Surrogate-model predictions

Task: estimate the ML-HSE06 result for Cu on Hf's site next to Sc on Hf's site in monoclinic HfO2 (remark: shallow levels aren't counted).
Answer: -2/-3 level below the conduction band minimum 3.45 eV

Task: estimate the surrogate HSE06 result for Zn on Ge's site next to interstitial Ni in quartz-type GeO2 (remark: shallow levels aren't counted).
Answer: -1/-2 transition level relative to the CBM (downward) 0.83 eV

Q: What does ML-predicted HSE06 give for Al substituting for Si paired with Cl on the C site in 3C-SiC (remark: shallow levels aren't counted)?
A: The distance of the +1/0 level below the conduction band is 0.16 eV.

Q: What does ML-HSE06 give for the Be-on-C substitution next to Be on the C sublattice in diamond (C) (remark: shallow levels aren't counted)?
A: The charge transition level (-2/-3) below the conduction band minimum is 0.35 eV.

Q: What does ML-predicted HSE06 give for substitutional carbon on the oxygen sublattice next to tellurium at an oxygen site in α-Al2O3 (space group R-3c) (remark: shallow levels aren't counted)?
A: The E_C − ε(-1/-2) is 2.86 eV.

Q: What does surrogate HSE06 give for a single Cu atom replacing Ga directly beside Ag occupying one Ga site in cubic GaAs (remark: shallow levels aren't counted)?
A: The -3/-4 thermodynamic level below the CBM is 0.02 eV.

Q: What does ML-HSE06 give for Mo on the Al sublattice in the first coordination shell of Si occupying one Al site in wurtzite AlN (remark: shallow levels aren't counted)?
A: The transition level below conduction band (+4/+3) is 5.25 eV.

Task: estimate the surrogate HSE06 result for P occupying one In site and substitutional Hf on the In site side by side in bixbyite In2O3 (space group Ia-3) (remark: shallow levels aren't counted).
Answer: distance of the +3/+1 level below the conduction band 0.36 eV